A fitted model's guesses for possibly hypothetical materials (not first-principles results):

Compound	Space group	Functional	Single-crystal elastic constant C44 [GPa]
triclinic C6H12O2N2	#2	ML-r2SCAN	9.4
triclinic IrPdMgGa	#1	ML-r2SCAN	74.5
Co9Ni3Se16	Pmmm	ML-r2SCAN	46.8
trigonal potassium orthotungstate (K2WO4)	#143	ML-r²SCAN+rVV10	12.4
tetragonal Rh5Au4Zn	#123	ML-r2SCAN	80.6
tetragonal VMo5Hf4	#123	ML-r2SCAN	44.1
orthorhombic La2InSi	#38	ML-r2SCAN	29.7
trigonal Zn7Ga4Al	#164	ML-r2SCAN	18.8
monoclinic Au2ZnAl	#11	ML-r2SCAN	42.3
Ca4InGe3	P63/mcm	ML-r2SCAN	26.8
C8H14CaN4O6	P21	ML-r²SCAN+rVV10	11.8
MnCd3Co3PtO8	Cmmm	ML-r2SCAN	40.0
Y10Nb3Zn9Ru	I4mm	ML-r2SCAN	47.5
hexagonal KBe4SbO7	#186	ML-r2SCAN	121.1
triclinic RhNbO4	#2	ML-r2SCAN	85.5
Sr2ZrSn2Se3F8	I4mm	ML-r²SCAN+rVV10	14.8
Ba3Sn2As4	P21/c	ML-r²SCAN+rVV10	26.8
orthorhombic TmGaGe3	#65	ML-r2SCAN	39.4
hexagonal Gd3Fe2Si3	#194	ML-r2SCAN	53.7
tetragonal Nb2CoIr3Si4	#115	ML-r2SCAN	84.6
Mn7(As3O6)2(OH)8	R-3	ML-r²SCAN+U	18.7
hexagonal SrLaMg2Sb4Pd2	#187	ML-r2SCAN	25.2
tetragonal Ca4SnS5	#79	ML-r²SCAN+rVV10 and r²SCAN	28.5
orthorhombic Freon 12 (CCl2F2)	#43	ML-r2SCAN	2.4